Machine-learning estimates

When the (114) surface of InSrOs2Ir2B4 (space group P-4m2) is calculated with ML-r²SCAN, the work function Φ is 4.12 eV.